# Values estimated by a neural network for real and hypothetical materials (not calculations)

Task: estimate the ML model of the study of a defect (r2SCAN, against HSE06's band edges) result for nitrogen on the selenium site in beryllium selenide (BeSe) (space group F$\bar{4}$3m, cubic) (remark: further charges may be stable).
Answer: defect formation energy at mid-gap under the most favorable growth conditions 1.19 eV

Q: What does ML-r2SCAN with HSE06 band edges give for magnesium on the calcium site in calcium cyanamide (CaCN$_2$) (space group R$\bar{3}$m, rhombohedral) (optimal growth conditions for forming the defect) (remark: further charges may be stable)?
A: The defect formation energy with E$_F$ halfway between the VBM and CBM is 0.55 eV.

Q: What does ML-r2SCAN with HSE06 band edges give for an arsenic self-interstitial in CuAlAs$_4$ (space group P4$_1$, tetragonal) (optimal growth conditions for forming the defect) (remark: further charges may be stable)?
A: The defect formation energy with E$_F$ halfway between the VBM and CBM is 2.54 eV.

Q: What does ML-r2SCAN+rVV10 with HSE06 band edges give for a zirconium-on-indium antisite in TbInZrS$_5$ (space group Cmc2$_1$, orthorhombic) (optimal growth conditions for forming the defect) (remark: further charges may be stable)?
A: The defect formation energy with E$_F$ halfway between the VBM and CBM is 0.30 eV.

Q: What does an ML model of the study of a defect (r2SCAN, against HSE06's band edges) give for a hydrogen interstitial in hafnon (hafnium silicate) (remark: further charges may be stable)?
A: The defect formation energy at mid-gap under the most favorable growth conditions is 1.84 eV.

Task: estimate the ML-r2SCAN with HSE06 band edges result for an oxygen vacancy in Br$_2$SnO$_4$ (space group P4$_1$22, tetragonal) (optimal growth conditions for forming the defect) (remark: further charges may be stable).
Answer: defect formation energy with E$_F$ halfway between the VBM and CBM 1.03 eV

Q: What does ML-r2SCAN with HSE06 band edges give for substitutional antimony in germanium (Ge) (space group P6$_3$/mmc, hexagonal) (optimal growth conditions for forming the defect) (remark: further charges may be stable)?
A: The defect formation energy with E$_F$ halfway between the VBM and CBM is 0.76 eV.

Task: estimate the ML-r2SCAN+rVV10 with HSE06 band edges result for europium on the indium site in InAlSb$_2$ (space group R3m, rhombohedral) (optimal growth conditions for forming the defect) (remark: further charges may be stable).
Answer: defect formation energy with E$_F$ halfway between the VBM and CBM 2.05 eV

Task: estimate the ML-r2SCAN with HSE06 band edges result for Se vacancy in BeInGaSe4 (space group I-4) (in the growth that favours it most) (remark: further charges may be stable).
Answer: defect formation energy with E$_F$ halfway between the VBM and CBM 1.61 eV

Q: What does ML-r2SCAN with HSE06 band edges give for lithium on the strontium site in Sr$_4$Nb$_2$O$_9$ (space group P6$_3$/m, hexagonal) (optimal growth conditions for forming the defect) (remark: further charges may be stable)?
A: The defect formation energy with E$_F$ halfway between the VBM and CBM is 0.51 eV.

Task: estimate the ML-r2SCAN with HSE06 band edges result for a silver self-interstitial in Ag$_4$As$_2$S$_7$ (space group C2/c, monoclinic) (optimal growth conditions for forming the defect) (remark: further charges may be stable).
Answer: defect formation energy with E$_F$ halfway between the VBM and CBM 0.75 eV

Task: estimate the ML-r2SCAN+rVV10 with HSE06 band edges result for a sodium-on-scandium antisite in Na$_2$ScInSe$_4$ (space group P2/m, monoclinic) (optimal growth conditions for forming the defect) (remark: further charges may be stable).
Answer: defect formation energy with E$_F$ halfway between the VBM and CBM 0.52 eV

Q: What does an ML model of the study of a defect (r2SCAN+rVV10, against HSE06's band edges) give for tin on the erbium site in calcium erbium sulfide (CaEr$_2$S$_4$) (space group R$\bar{3}$m, rhombohedral) (remark: further charges may be stable)?
A: The defect formation energy at mid-gap under the most favorable growth conditions is 0.72 eV.

Q: What does ML-r2SCAN with HSE06 band edges give for iron on the yttrium site in yttrium tantalate (YTaO$_4$) (space group I4$_1$/a, tetragonal) (optimal growth conditions for forming the defect) (remark: further charges may be stable)?
A: The defect formation energy with E$_F$ halfway between the VBM and CBM is 0.96 eV.

Task: estimate the ML-r2SCAN with HSE06 band edges result for silver on the copper site in Cu$_2$ScGaO$_4$ (space group P$\bar{3}$m1, trigonal) (optimal growth conditions for forming the defect) (remark: further charges may be stable).
Answer: defect formation energy with E$_F$ halfway between the VBM and CBM 0.40 eV

Task: estimate the ML-r2SCAN+rVV10 with HSE06 band edges result for phosphorus on the selenium site in Be$_4$PbSe$_2$S$_5$ (space group C2, monoclinic) (optimal growth conditions for forming the defect) (remark: further charges may be stable).
Answer: defect formation energy with E$_F$ halfway between the VBM and CBM 1.31 eV